Machine-learning estimates, not calculations

surrogate HSE06 run on m-ZrO2, empty Zr lattice site adjacent to a single Be atom replacing Zr finished: neutral binding energy = 1.47 eV
surrogate HSE06 run on monoclinic HfO2 (P21/c), B on the Hf site next to Li substituting for Hf (remark: shallow levels aren't counted) finished: -1/-2 level relative to the VBM = 1.43 eV
surrogate HSE06 run on 4H-SiC (P63mc), La substituting for C beside an Ag atom occupying a C site (remark: shallow levels aren't counted) finished: (-1/-2) level measured from the valence band maximum = 2.31 eV